Surrogate-model predictions for possibly hypothetical materials

Crystal; Functional; Remark; Ec − EF at the interface [eV]
bcc Na (100) on a rhombohedral Sb2Te2Se (0001) substrate; ML-r2SCAN+rVV10 with HSE06 band edges; this method failed a lab check; -0.50
rhombohedral Ni3C (01-12) on a tetragonal AgTcO4 (001) substrate; ML-r2SCAN+rVV10 with HSE06 band edges; this method failed a lab check; 0.27
hexagonal VB2 (10-12) on a rhombohedral GeSb2Te4 (0001) substrate; ML-r2SCAN+rVV10 with HSE06 band edges; this method failed a lab check; -0.07
trigonal TiSe2 (0001) on a SnSe (100) (Pnma) substrate; ML-r2SCAN+rVV10 with HSE06 band edges; this method failed a lab check; 1.04